Estimated by a model fitted to DFT

Within surrogate r2SCAN+rVV10, Tl(0001)/TiSi(001) (remark: this method has passed no lab check, and failed one on pairs that react) is found to have a work of separation of 1.32 J/m².

Within surrogate r2SCAN+rVV10, Pt(111)/IrSi(011) (remark: this method has passed no lab check, and failed one on pairs that react) is found to have a work of separation of 3.56 J/m².